Estimated by a model fitted to DFT

## rhombohedral YOF, interstitial Se in the +2 charge state
ML-estimated r2SCAN results
migration barrier: 1.66 eV

## ZnO in P63mc, yttrium hopping via vacancies, wurtzite, on Zn's site, paired with a vacancy of Zn, charge -1
ML-estimated HSE06 results
migration barrier: 1.46 eV

## C in Fd-3m, Sb substituting for C beside O replacing a C atom
ML-estimated HSE06 results
remark: shallow levels aren't counted
ε(0/-1) − E_V: 3.58 eV

## θ-Al2O3, complex of N occupying one O site and I at a site normally held by O at nearest-neighbour separation
estimated HSE06 results
binding energy of the neutral pair: 4.54 eV